α-CdP2
functional: ML-r2SCAN
remark: without LO-TO splitting
highest-frequency Γ mode without LO–TO splitting: 462 cm⁻¹

HgBeO2 (#92)
functional: ML-r²SCAN+rVV10
remark: without LO-TO splitting
highest-frequency Γ mode without LO–TO splitting: 847 cm⁻¹

SrLaPS (#160)
functional: ML-r²SCAN+rVV10
remark: without LO-TO splitting
highest-frequency Γ mode without LO–TO splitting: 262 cm⁻¹

Lu2MgMnO6 (#146)
functional: ML-r²SCAN+U
remark: without LO-TO splitting
highest-frequency Γ mode without LO–TO splitting: 666 cm⁻¹

Ba7Fe(AlO3)6 (#148)
functional: ML-r²SCAN+U
remark: without LO-TO splitting
highest-frequency Γ mode without LO–TO splitting: 880 cm⁻¹

CaLaTiIO8 (#15)
functional: ML-HSE06
remark: without LO-TO splitting
highest-frequency Γ mode without LO–TO splitting: 800 cm⁻¹

Ba6La8Sn3C18 (P-1)
functional: ML-r2SCAN
remark: without LO-TO splitting
highest-frequency Γ mode without LO–TO splitting: 1746 cm⁻¹

CuGa35N36 (P3m1)
functional: ML-r2SCAN
remark: without LO-TO splitting
highest-frequency Γ mode without LO–TO splitting: 746 cm⁻¹

RbTaS3 (C2/m)
functional: ML-r2SCAN
remark: without LO-TO splitting
highest-frequency Γ mode without LO–TO splitting: 428 cm⁻¹

Ge2MoO7 (#198)
functional: ML-r²SCANh
remark: without LO-TO splitting
highest-frequency Γ mode without LO–TO splitting: 1064 cm⁻¹

C14H8GeF4N4O4 (#2)
functional: ML-r²SCAN+rVV10
remark: without LO-TO splitting
highest-frequency Γ mode without LO–TO splitting: 3305 cm⁻¹

LaTl3SeO2 (P-4)
functional: ML-r²SCAN+rVV10
remark: without LO-TO splitting
highest-frequency Γ mode without LO–TO splitting: 413 cm⁻¹

Sc7Ti2Ga3Cu4Ni2 (P1)
functional: ML-r2SCAN
remark: without LO-TO splitting
highest-frequency Γ mode without LO–TO splitting: 285 cm⁻¹

MnV2Fe3F18 (R3m)
functional: ML-r²SCAN+U
remark: without LO-TO splitting
highest-frequency Γ mode without LO–TO splitting: 685 cm⁻¹

Li2Ti9GeO21 (#12)
functional: ML-r2SCAN
remark: without LO-TO splitting
highest-frequency Γ mode without LO–TO splitting: 895 cm⁻¹

BiMgO(PO4) (#2)
functional: ML-r²SCAN+U
remark: without LO-TO splitting
highest-frequency Γ mode without LO–TO splitting: 1080 cm⁻¹

FeAsS2F (#62)
functional: ML-r2SCAN
remark: without LO-TO splitting
highest-frequency Γ mode without LO–TO splitting: 431 cm⁻¹

ordered ZnS0.2Se0.8 (#82)
functional: ML-r²SCANh
remark: without LO-TO splitting
highest-frequency Γ mode without LO–TO splitting: 285 cm⁻¹

NiPtTeO6 (#163)
functional: ML-r2SCAN
remark: without LO-TO splitting
highest-frequency Γ mode without LO–TO splitting: 685 cm⁻¹

Na2HPO4 (P21/c)
functional: ML-r2SCAN
remark: without LO-TO splitting
highest-frequency Γ mode without LO–TO splitting: 2737 cm⁻¹

ordered Mg0.5Zn0.5Se (#115)
functional: ML-r²SCAN+rVV10
remark: without LO-TO splitting
highest-frequency Γ mode without LO–TO splitting: 304 cm⁻¹

(BrO2)BF4 (#9)
functional: ML-r²SCAN+rVV10
remark: without LO-TO splitting
highest-frequency Γ mode without LO–TO splitting: 1303 cm⁻¹

Ca4Ti4O11 (P1)
functional: ML-r²SCAN+U
remark: without LO-TO splitting
highest-frequency Γ mode without LO–TO splitting: 772 cm⁻¹

MgNbO3 (#165)
functional: ML-r2SCAN
remark: without LO-TO splitting
highest-frequency Γ mode without LO–TO splitting: 713 cm⁻¹